Surrogate-model predictions

Crystal & Space group & Case & Functional & Remark & Result \\
\hline
alpha-Al2O3 & R-3c & Ba on Al's site next to Hf on Al's site & estimated HSE06 hybrid DFT & shallow levels aren't counted & transition level ε(+1/0) measured from the VBM 1.2 eV \\
4H-SiC & P6$_{3}$mc, No. 186 & Pt–Ag defect pair ($\mathrm{Pt_{Si}}$–$\mathrm{Ag_{Si}}$) & ML-HSE06 hybrid DFT & shallow levels aren't counted & transition level ε(0/−1) measured from the VBM 0.92 eV \\
monoclinic HfO2 & P21/c & In on Hf's site next to Re on Hf's site & ML-estimated HSE06 hybrid DFT & shallow levels aren't counted & transition level ε(+2/+1) measured from the VBM 2.12 eV \\
HfZrO4 & Pc & Ge on Zr's site next to Na on Zr's site, an ordered alloy & ML-HSE06 hybrid DFT & shallow levels aren't counted & transition level ε(−1/−3) measured from the VBM 1.8 eV \\
α-GaN & - & Ga–Be defect pair ($\mathrm{Ga_{i}}$–$\mathrm{Be_{Ga}}$) & ML-HSE06 hybrid DFT & shallow levels aren't counted & transition level ε(+2/0) measured from the VBM 2.94 eV \\
wurtzite AlN & P63mc & C on Al's site next to Zn on Al's site & ML-estimated HSE06 hybrid DFT & shallow levels aren't counted & transition level ε(+1/0) measured from the VBM 0.97 eV \\
diamond cubic Si & Fd$\bar{3}$m, No. 227 & Sn–Au defect pair ($\mathrm{Sn_{Si}}$–$\mathrm{Au_{Si}}$) & ML-predicted HSE06 hybrid DFT & shallow levels aren't counted & transition level ε(+1/0) measured from the VBM 0.26 eV \\
h-BN & - & Hf–Al defect pair ($\mathrm{Hf_{B}}$–$\mathrm{Al_{B}}$) & ML-estimated HSE06 hybrid DFT & shallow levels aren't counted & transition level ε(0/−1) measured from the VBM 4.1 eV \\